Estimated by a model fitted to DFT

When O on Ga's site next to Zn on Ga's site in InGaZnO4 [P2/m] (an ordered alloy) is calculated with ML-predicted HSE06 (remark: shallow levels aren't counted), the E$_{c}$ − ε(-/2-) is 0.06 eV. When the complex formed by sulfur substituting for oxygen and fluorine substituting for oxygen (S$_\text{O}$–F$_\text{O}$) in anatase (TiO$_{2}$) is calculated with ML-estimated HSE06 (remark: shallow levels aren't counted), the E$_{c}$ − ε(3+/+) is 1.54 eV.